Predictions of a model fitted to DFT for real and hypothetical materials (not calculations).

[ML-r2SCAN meta-GGA] ZrNbNi₆ (No. 119): ρλ product along the best axis = 14 ×10⁻¹⁶ Ω m²